{"formula": "BiFeO3", "sg": "Pnma", "case": "(110) surface, from the bulk band edges", "xc": "ML-HSE", "ionization potential (IP) [eV]": 6.02}
{"formula": "HgWO3F2(30-1)", "sg": "P2_1/m, no. 11", "case": "from the bulk band edges", "xc": "ML-r²SCAN", "ionization potential (IP) [eV]": 8.39}
{"formula": "CaCd4S5(116)", "sg": "I-4m2, no. 119", "case": "from the bulk band edges", "xc": "ML-r2SCAN+rVV10", "ionization potential (IP) [eV]": 6.11}
{"formula": "Ca3Co2Te2O12(110)", "sg": "P1, no. 1", "case": "from the bulk band edges", "xc": "ML-r2SCAN+U", "ionization potential (IP) [eV]": 5.99}
{"formula": "Sc4Cu6MnS10(1-13)", "sg": "P-1, no. 2", "case": "from the bulk band edges", "xc": "ML-HSE", "ionization potential (IP) [eV]": 5.64}
{"formula": "K2AsHF6(011)", "sg": "P1, no. 1", "case": "from the bulk band edges", "xc": "ML-r²SCAN", "ionization potential (IP) [eV]": 6.49}
{"formula": "ordered Rb0.75Li0.25Si(100)", "sg": "Pnma, no. 62", "case": "from the bulk band edges", "xc": "ML-HSE", "ionization potential (IP) [eV]": 2.77}
{"formula": "SrHfTeO6(0001)", "sg": "P-31c, no. 163", "case": "from the bulk band edges", "xc": "ML-HSE", "ionization potential (IP) [eV]": 6.06}